Estimates, from a fitted model

# ML-estimated Debye temperature [K]; ML-estimated formation enthalpy per atom [eV/atom]; ML-estimated shear modulus μ [GPa]
PdSi2 353 -0.33 47
Ba0.782Mg0.068Ir4Ge12 246 -0.33 36
Mn0.2Cu0.8Pt3 267 -0.14 79
InZnPTe 252 -0.46 28
Hg0.85Cd0.15S 160 -0.32 15
KNi 160 0.16 6.3
SrSn3 196 -0.49 20
Au5TlRb3 118 -0.28 11
AgRhSe 210 -0.19 31
ZnBa2NSb 201 -0.82 22
Pb5Zr6Al 238 -0.48 48
BiMgDy 220 -0.67 33
La0.3Y0.7Pt1.7P2 289 -1.12 55
Te2Pt0.58Au0.42 188 -0.20 27
Ru2LiSi 501 -0.45 120
Ca2PtSe3 231 -1.47 23